Estimated by a model fitted to DFT

formula  theory  remark  result
Ir(001)/C54-structured TiSi2(010)  ML-predicted r2SCAN+rVV10  this method has passed no lab check, and failed one on pairs that react  work of interfacial separation per unit area 5.16 J m-2
TiSi2(010) [Cmcm] on top of cubic Ta(110)  ML-predicted r2SCAN+rVV10  -  interface separation energy 4.82 J m-2
TiSi2(010) [Fddd] on top of tetragonal Ni2B(110)  ML-predicted r2SCAN+rVV10  -  interface separation energy 4.33 J m-2
P6/mmm YbSi2(11-21) on P-3m1 SnSe2(0001)  ML-predicted r2SCAN+rVV10  this method failed a lab check: work of separation  interface separation energy 1.05 J m-2
orthorhombic Ta3N5(001) on top of orthorhombic TlF(100)  ML-predicted r2SCAN+rVV10  -  interface separation energy 0.64 J m-2
hexagonal SrPd5(10-10) on top of cubic GaN(111)A  ML-predicted r2SCAN+rVV10  this method failed a lab check: work of separation  interface separation energy 3.48 J m-2
W(110) [Im-3m] on top of cubic TaC(100)  ML-predicted r2SCAN+rVV10  -  interface separation energy 3.92 J m-2
orthorhombic Ti3B4(001) on top of orthorhombic Rb2PtS2(001)  ML-predicted r2SCAN+rVV10  this method failed a lab check: work of separation  interface separation energy 0.28 J m-2
orthorhombic Rb2Se3(010) on top of cubic Si(100)  ML-predicted r2SCAN+rVV10  -  interface separation energy 0.83 J m-2
cubic Ni(111) on top of hexagonal Y5Ge3(0001)  ML-predicted r2SCAN+rVV10  -  interface separation energy 3.01 J m-2
hexagonal Ni3N(10-11) on top of hexagonal NbN(10-10)  ML-predicted r2SCAN+rVV10  -  interface separation energy 3.09 J m-2
cubic Mo3Ga(100) on top of hexagonal CdS(11-20)  ML-predicted r2SCAN+rVV10  this method failed a lab check: work of separation  interface separation energy 2.18 J m-2
P4/mmm NbIr(100) on F-43m GaAs(111)B  ML-predicted r2SCAN+rVV10  this method failed a lab check: work of separation  interface separation energy 3.19 J m-2
P4/mmm BaNb4O6(001) on P-31m BaSb2O6(11-20)  ML-predicted r2SCAN+rVV10  this method failed a lab check: work of separation  interface separation energy 2.06 J m-2
cubic LaMg2(100) on top of cubic InTe(100)  ML-predicted r2SCAN+rVV10  -  interface separation energy 2.06 J m-2
orthorhombic HfSi2(001) on top of rhombohedral SrSn2As2(0001)  ML-predicted r2SCAN+rVV10  -  interface separation energy 0.92 J m-2
cubic PtAs2(110) on top of rhombohedral NaInSe2(10-14)  ML-predicted r2SCAN+rVV10  -  interface separation energy 0.63 J m-2
tetragonal Zr3Te(110) on top of cubic YAg(100)  ML-predicted r2SCAN+rVV10  -  interface separation energy 2.69 J m-2
tetragonal Pt2Si(100) on top of tetragonal Ta2Si(101)  ML-predicted r2SCAN+rVV10  -  interface separation energy 4.01 J m-2
cubic Fe(110) on top of cubic Bi2Ir2O7(111)  ML-predicted r2SCAN+rVV10  -  interface separation energy 3.09 J m-2
P-6m2 WN(0001) on I4/mcm CuAl2(211)  ML-predicted r2SCAN+rVV10  -  interface separation energy 4.89 J m-2
cubic Mo3Ga(100) on top of hexagonal Nb3Te4(10-10)  ML-predicted r2SCAN+rVV10  -  interface separation energy 2.33 J m-2
I41/a CaWO4(001) on F-43m ZnS(100)  ML-predicted r2SCAN+rVV10  -  interface separation energy 0.86 J m-2
rhombohedral RbPrSe2(10-11) on top of rhombohedral KPrS2(10-14)  ML-predicted r2SCAN+rVV10  -  interface separation energy 0.37 J m-2